formula, space group, method, remark, estimated bandgap [eV]
AlHf14N15, R3m, ML-r2SCAN meta-GGA, -, 0.00
Sn3Sb2N, I4/mmm, ML-r²SCAN+rVV10, -, 0.00
RbSc(BO3)2, R-3, ML-r2SCAN meta-GGA, -, 0.86
ErHf8Os3Rh8, I4/mmm, ML-r2SCAN meta-GGA, 4f levels left out, 0.00